Estimates, from a fitted model

Columns: ML-estimated band gap [eV]; ML-estimated fusion temperature [K]; ML-estimated volume per atom [Å³]
DySr2PO6 | 5.90 2219 13.1
K0.06Li1.94B4O7 [I41cd] | 7.15 984 9.1
Gd3In1.95Lu0.05Ga3O12 | 4.32 2096 12.8
MnAlNi3AgSe6 | 0.98 1138 20
Mg0.94Mn0.06ZrNb2O8 | 3.68 1862 11.5
V2MnAs2Se4 | 0.64 1182 20
yttrium(III) telluride | 1.15 1798 34
Ca0.864Mg0.096CuO3 | 1.10 1353 11.3